Learned estimates of DFT results for possibly hypothetical materials:

ML-r2SCAN run on Ag3Cr on amorphous Al2O3 (remark: a learned potential made the glass) finished: ideal work of separation with unrelaxed surfaces = 0.76 J/m²
ML-r2SCAN run on Os3Mo electrode on zirconia (remark: a learned potential made the glass) finished: ideal work of separation with unrelaxed surfaces = 2.64 J/m²
ML-r2SCAN run on crystalline NbTaC2 electrode on hafnium silicate (remark: a learned potential made the glass) finished: ideal work of separation with unrelaxed surfaces = 1.18 J/m²
ML-r2SCAN run on CoTa electrode on hafnium oxide (remark: a learned potential made the glass) finished: ideal work of separation with unrelaxed surfaces = 3.16 J/m²
ML-r2SCAN run on Cu3Hf electrode on zirconia, with 4.5 interfacial O atoms per nm² (remark: a learned potential made the glass) finished: ideal work of separation with unrelaxed surfaces = 3.89 J/m²
ML-r2SCAN run on crystalline RhTc electrode on hafnium oxide (remark: a learned potential made the glass) finished: ideal work of separation with unrelaxed surfaces = 1.90 J/m²
ML-r2SCAN run on MoBi electrode on hafnium oxide (remark: a learned potential made the glass) finished: ideal work of separation with unrelaxed surfaces = 0.23 J/m²
ML-r2SCAN run on crystalline Hf3Tl electrode on silica (remark: a learned potential made the glass) finished: ideal work of separation with unrelaxed surfaces = 2.54 J/m²
ML-r2SCAN run on Re3V electrode on silica (remark: a learned potential made the glass) finished: ideal work of separation with unrelaxed surfaces = 1.83 J/m²
ML-r2SCAN run on largely disordered lanthanum electrode on alumina (remark: a learned potential made the glass) finished: ideal work of separation with unrelaxed surfaces = 3.67 J/m²
ML-r2SCAN run on HfZr on amorphous Al2O3 with 7 O/nm² between them (remark: a learned potential made the glass) finished: ideal work of separation with unrelaxed surfaces = 2.49 J/m²
ML-r2SCAN run on Al3Cu electrode on hafnium silicate (remark: a learned potential made the glass) finished: ideal work of separation with unrelaxed surfaces = 1.14 J/m²